According to ML-r²SCAN, V4GeBi in Cmc2_1 has a lowest plasmon of 18.9 eV.
According to ML-r²SCAN, Ti6Zn3In27NiW in P2 has an absorption of a small sphere in water (700 to 1350 nm) of 3.15 μm²/μm³.
At the ML-r²SCAN+rVV10 level, SnY2Se2S2 in P2/m shows a distance to the next valence band of 0.954 eV.
At the ML-r²SCAN+rVV10 level, manganese selenide in P6_3/mmc shows a vibrational free energy (1000 K) of -441 meV/atom.
According to ML-r²SCAN, Sr2LaAs9 in R-3m has a sunlight absorbed by an opaque piece of 55.6 %.
According to ML-r²SCAN, Co4Si5Ni4Rh3 in P4/mmm has a spin polarisation of current of 35 %.
At the ML-r²SCAN level, HfNb7Ge8Pt8 in C2 shows a transverse sound speed of 2.47 km/s.
According to ML-r²SCAN+rVV10, C6H6AgNaN4 in P21/c has a hydrostatic bulk modulus of 13 GPa.
According to ML-r²SCAN, Th2AlAg2 in Amm2 has a mean sound speed of 1.90 km/s.
At the ML-r²SCAN+rVV10 shifted to the HSE06 gap level, BaAg2Te2 in P-3m1 shows a direct absorption at 589 nm of 2.8 per μm.
According to ML-r²SCAN+rVV10 with HSE06 band edges, Fm-3m KCl(100) on I-4 ZnGa2Te4(100) has a conduction offset (film less substrate) of 3.69 eV.
At the ML-r²SCAN level, Ho2ZnPtO6 in P2_1/c shows a hole polaron binding of 165 meV.
At the ML-r²SCAN level, Cs3NaOs2O8 in P-3m1 shows a hole mass (in the ab plane) of 19.8 m_e.
According to ML-r²SCAN, La5InMn4 in P4/mmm has a reflectance (650 nm) of 60.7 %.
According to ML-r²SCAN+rVV10, Ti2ZnSn2O4 in Pm has a cohesive energy of 5.49 eV/atom.
According to ML-r²SCAN, SrAg2 in I4/mmm has a highest plasma frequency of 5.17 eV.